{"compound": "Ta deposited on AlGaN2(000-1)", "method": "ML-r2SCAN with HSE06 band edges", "remark": "this method failed a lab check", "n-type SBH [eV]": 1.51}
{"compound": "TaRh3 deposited on InGaP2(001)", "method": "ML-r2SCAN with HSE06 band edges", "remark": "this method failed a lab check", "n-type SBH [eV]": 0.80}
{"compound": "RhGa deposited on Cd2SeTe(001)", "method": "ML-r2SCAN with HSE06 band edges", "remark": "this method failed a lab check", "n-type SBH [eV]": 0.10}
{"compound": "SrGe deposited on AlGaN2(000-1)", "method": "ML-r2SCAN with HSE06 band edges", "remark": "this method failed a lab check", "n-type SBH [eV]": 2.47}